Estimated by a model fitted to DFT

estimated r2SCAN+rVV10 gives Be (0001)/polar orthorhombic hafnia-structured ZrO2 (210) (remark: this method failed a lab check: a work of adhesion's change between two substrates) a W_sep of 1.19 J/m².
estimated r2SCAN+rVV10 predicts that I4/mmm Sr4As2O(001) on I-42d ZnSnP2(100) has a W_sep of 0.88 J/m².
estimated r2SCAN+rVV10 predicts that cubic CaF2 (111) with a rhombohedral NaHoS2 (0001) overlayer has a W_sep of 0.45 J/m².
estimated r2SCAN+rVV10 gives rhombohedral NiS (11-20) with a cubic ScPt (110) overlayer a W_sep of 2.22 J/m².
estimated r2SCAN+rVV10 gives tetragonal HfSiS (001) with a hexagonal ZrB2 (10-11) overlayer a W_sep of 0.96 J/m².
estimated r2SCAN+rVV10 predicts that tetragonal Hf2Si (101) with a hexagonal Mo2GaC (0001) overlayer has a W_sep of 4.62 J/m².
estimated r2SCAN+rVV10 gives tetragonal Sr2ZnN2 (110) with an orthorhombic W2C (010) overlayer (remark: this method failed a lab check: work of separation) a W_sep of 3.24 J/m².
estimated r2SCAN+rVV10 gives orthorhombic Bi2GeO5 (100) with a tetragonal MnPt (001) overlayer (remark: this method failed a lab check: work of separation) a W_sep of 2.47 J/m².
estimated r2SCAN+rVV10 predicts that P-6m2 LiPd(10-11) on I4/mcm CuAl2(110) has a W_sep of 2.69 J/m².
estimated r2SCAN+rVV10 gives Ce (111)/Sr-terminated SrZrO3 (101) (remark: this method failed a lab check: a work of adhesion's change between two substrates) a W_sep of 1.27 J/m².
estimated r2SCAN+rVV10 gives orthorhombic Ca2SiO4 (100) with a tetragonal TiAlN2 (001) [rock salt (100)] overlayer (remark: this method failed a lab check: work of separation) a W_sep of 1.09 J/m².
estimated r2SCAN+rVV10 predicts that cubic PbS (100) with a cubic C (111) overlayer has a W_sep of 2.04 J/m².
estimated r2SCAN+rVV10 gives cubic Ti3InN (100) with a hexagonal Be (10-11) overlayer a W_sep of 3.11 J/m².
estimated r2SCAN+rVV10 predicts that orthorhombic CaNb2O4 (010) with a rhombohedral CaSnF6 (11-20) overlayer has a W_sep of 2.09 J/m².
estimated r2SCAN+rVV10 gives tetragonal InBi (001) with an orthorhombic PdGe (111) overlayer a W_sep of 1.19 J/m².
estimated r2SCAN+rVV10 predicts that tetragonal CaMoO4 (001) with a cubic LaRu2 (100) overlayer (remark: this method failed a lab check: work of separation) has a W_sep of 1.56 J/m².
estimated r2SCAN+rVV10 gives orthorhombic WP2 (010) with a tetragonal CoPt (101) overlayer a W_sep of 2.49 J/m².
estimated r2SCAN+rVV10 gives orthorhombic Li3PO4 (101) with a cubic Au (100) overlayer (remark: this method failed a lab check: work of separation) a W_sep of 0.53 J/m².
estimated r2SCAN+rVV10 gives orthorhombic RuB2 (001) with a hexagonal YCu5 (11-21) overlayer a W_sep of 4 J/m².
estimated r2SCAN+rVV10 predicts that hexagonal Ho (10-10) with a cubic Cr3Si (100) overlayer has a W_sep of 3.57 J/m².
estimated r2SCAN+rVV10 predicts that hexagonal AlB2 (0001) with a cubic InTe (111) overlayer has a W_sep of 1.19 J/m².
estimated r2SCAN+rVV10 gives orthorhombic Ca2Ge (011) with an orthorhombic Ir2Si (010) overlayer (remark: this method failed a lab check: work of separation) a W_sep of 2.4 J/m².
estimated r2SCAN+rVV10 predicts that cubic TmTl (111) with a cubic K (110) overlayer has a W_sep of 0.88 J/m².
estimated r2SCAN+rVV10 gives cubic Mo (110) with a cubic Ni3Ge (110) overlayer a W_sep of 5.13 J/m².